Estimates, from a fitted model

ML-estimated bulk modulus [GPa]
IrAsS4: 38.8
HgSe0.79S0.21: 55
Rh2S3O12: 62
Bi3Ti2PbClO9: 66
tetragonal Fe1.12Ni1.88P (No. 82): 189
CdSb2Se2Br2Cl2: 22.9
Ta6GaSiC4: 246
Ge4Pt5: 174